{"formula": "MgNb2Ir3Sb3", "sg": "Cc, #9", "case": "vacancy on the Mg sublattice", "xc": "ML-r2SCAN with HSE06 band edges", "remark": "further charges may be stable", "(0/-) charge transition level above the VBM [eV]": 0.07}
{"formula": "Tl2PdF8", "sg": "C2/m", "xc": "ML-r2SCAN meta-GGA", "predicted band gap [eV]": 0.42}
{"formula": "Re3Se4Br", "sg": "P-1", "xc": "ML-r2SCAN meta-GGA", "r2SCAN-calculated ε_inf": 9.3}
{"formula": "Fr2Gd2(SeO3)3F2", "sg": "Cm, #8", "case": "F on the O site", "xc": "ML-HSE06 hybrid DFT", "remark": "further charges may be stable", "(0/-) charge transition level above the VBM [eV]": 3.12}
{"formula": "Tb3Pt4Ga4", "sg": "Immm", "case": "neutral Tb vacancy, Tb-rich", "xc": "ML-r2SCAN meta-GGA", "defect formation enthalpy ΔH_f [eV]": 3.82}
{"formula": "Ta6C5", "sg": "C2/m, #12", "case": "neutral vacancy on the Ta sublattice, under tantalum-rich conditions", "xc": "ML-r2SCAN meta-GGA", "defect formation enthalpy ΔH_f [eV]": 3.44}
{"formula": "Re3Zn on an amorphous SiO2 substrate", "xc": "ML-r2SCAN meta-GGA", "remark": "a learned potential made the glass; this method failed a lab check", "Φ_m,eff [eV]": 4.05}
{"formula": "interface of InGaAs (In fraction 0.8125) with AlSb, coherently strained to (001)-oriented InAs0.5P0.5", "xc": "ML-HSE06 + SOC", "remark": "this method failed a lab check", "conduction band lineup (second layer measured from the first layer) [eV]": 1.18}
{"formula": "ordered In0.25Ga1.75O3", "sg": "P-1, #2", "case": "H at an interstitial site", "xc": "ML-r2SCAN with HSE06 band edges", "remark": "further charges may be stable", "(+/0) charge transition level above the VBM [eV]": 3.90}
{"formula": "NiAl (110) coating on GaPO4 (01−12)", "xc": "ML-r2SCAN+rVV10", "remark": "this method failed a lab check", "work of separation (WoS) [J m-2]": 0.89}
{"formula": "RhSb on O-terminated diamond(110)", "xc": "ML-r2SCAN meta-GGA", "energy per unit interface area [J m-2]": 1.96}
{"formula": "Mg2HgSe3 (113) surface", "sg": "P-4m2, #115", "xc": "ML-r2SCAN+rVV10", "ionization energy [eV]": 6.09}
{"formula": "Y7Ru", "sg": "P-3, #147", "xc": "ML-r2SCAN meta-GGA", "intrinsic resistivity at 300 K [μΩ cm]": 157}
{"formula": "Rb3KTiO4 (001) surface", "sg": "P21/c, #14", "case": "from the bulk band edges", "xc": "ML-r2SCAN meta-GGA", "ionization energy [eV]": 3.36}
{"formula": "AcSeBr", "sg": "Pmmn, #59", "xc": "ML-r2SCAN+rVV10", "remark": "without LO-TO splitting", "highest Γ-point phonon frequency [1/cm]": 171}
{"formula": "ordered Ga0.5Al0.5Sb (010) surface", "sg": "Pmc21, #26", "xc": "ML-r2SCAN+rVV10", "ionization energy [eV]": 4.78}